Machine-learning estimates for materials that may not exist (not calculations):

With ML-r2SCAN+U, with HSE06's ε∞, we obtain for Cu₅Ta₂O₁₀ (space group P2₁/c, No. 14) a static εr of 16.1.
With ML-DFT-r2SCAN, we obtain for ordered Rb₀.₅Li₀.₅F (space group I4/mcm, No. 140) an elastic shear modulus of 18.0 GPa.
Calculations on the In₀.₇₅Al₀.₂₅As₀.₃₁₂₅P₀.₁₂₅Sb₀.₅₆₂₅–AlSb₀.₉₃₇₅As₀.₀₆₂₅ heterointerface on a (001) MgS₀.₁₂₅Te₀.₈₇₅ substrate with ML-HSE06 + SOC (remark: this method failed a lab check) yield a conduction band lineup (AlAs₀.₀₆₂₅Sb₀.₉₃₇₅ measured from In₀.₇₅Al₀.₂₅As₀.₃₁₂₅P₀.₁₂₅Sb₀.₅₆₂₅) of 0.78 eV.
With ML-HSE06+D3, we obtain for a neutral sulfur vacancy in zirconium trisulphide (space group P2₁/m, No. 11) (S-rich growth conditions) a formation energy E_f of 0.81 eV.
Calculations on hexagonal YCu₅(101̄0) on top of cubic La₂Hf₂O₇(110) with ML-r2SCAN+rVV10 (remark: this method failed a lab check) yield a work of separation (WoS) of 1.31 J m⁻².
Calculations on SrBiCuPo3 (space group P21/m) with ML-DFT-HSE06 yield a predicted VBM–CBM gap of 0.61 eV.
Calculations on the Ge₀.₉₆₈₇₅Si₀.₀₃₁₂₅–Ge₀.₆₂₅Si₀.₃₇₅ heterointerface on a (110) Si₀.₇₈₁₂₅Ge₀.₂₁₈₇₅ substrate with ML-HSE06 + SOC (remark: this method failed a lab check) yield a valence band lineup (Si₀.₀₃₁₂₅Ge₀.₉₆₈₇₅ measured from Si₀.₃₇₅Ge₀.₆₂₅) of 0.37 eV.
Calculations on the (0001) MnIn₅ surface (space group P6̄2m, No. 189) with an ML model of the study of adsorption in HSE06 (starting from r2SCAN's structures) yield an E_ads of CO (HSE06) of -0.61 eV.
Calculations on CaZn₈P₄S₁₆O₃ (space group C2/c, No. 15) with ML-DFT-r2SCAN yield a static εr of 8.4.
Calculations on double-layer BiTe₂ with ML-r2SCAN+rVV10 (remark: this method failed a lab check) yield a reversible work of separation per unit interface area of 0.355 J m⁻².
Calculations on a potassium vacancy in KAlSiO₄ (space group Pna2₁, No. 33) (at the allowed chemical potentials that minimize its formation energy) with ML-r2SCAN with HSE06 band edges (remark: further charges may be stable) yield a ΔHf (EF = E_VBM + Eg/2) of 0.23 eV.
With ML-r2SCAN, quasi-harmonic to first order, we obtain for YFeNi₂Rh₂ (space group P4̄m2, No. 115) a r²SCAN orientation-averaged coefficient of linear thermal expansion at 300 K of 9.8 ppm/K.